SmTiO3F (C2/m) by ML-r2SCAN meta-GGA => bulk modulus B 132 GPa
MgTi2Tl2B2O9 (R-3, #148) by ML-HSE06 hybrid DFT => electronic contribution to the dielectric constant 4.1
PbTiO3/BaSnO3 on PbHfO3(001) by an ML model of a dielectric-dependent hybrid + SOC (remark: this method failed a lab check) => valence-band edge of PbTiO3 above that of BaSnO3 1.6 eV
Th6In2Ni6As9N (P-1, #2) by ML-HSE06 hybrid DFT => predicted band-gap energy 0.1 eV